Estimates, from a fitted model

# ML-estimated thermal conductivity [W/(m K)]; ML-estimated enthalpy of formation [eV/atom]; ML-estimated Debye temperature [K]; ML-estimated average atomic volume [Å³]; ML-estimated bulk modulus K [GPa]
CaCu0.4Mg1.6O3, 3.95, -2.81, 634, 11.24, 130
In2Sn0.94Si0.06O5, 4.96, -1.93, 418, 12.57, 163
Ba0.7Eu0.3ZrS3, 0.90, -2.13, 283, 24.2, 65
Ag2O4SiTl2, 0.81, -1.30, 173, 16.85, 43.0
Eu2Zn2N3, 4.49, -0.84, 360, 14.85, 118
Ag2GeO3, 1.15, -1.01, 231, 14.25, 79
OPrRuSe2 (P4/nmm), 1.68, -1.64, 239, 18.80, 91
Ti4GeC3 MAX phase, 36.7, -0.93, 762, 11.81, 194